{"formula": "Na₂RhGa", "sg": "F4̄3m, cubic", "case": "pair of Na_Rh and Rh_Na antisite defects, charge: 0", "xc": "ML-r2SCAN meta-GGA", "E_f (close antisite pair) [eV]": 0.4}
{"formula": "CuZr/a-ZrO₂ interface, interfacial oxygen 4.5 nm⁻²", "xc": "ML-r2SCAN meta-GGA", "remark": "a learned potential made the glass; this method failed a lab check", "WF_eff [eV]": 3.6}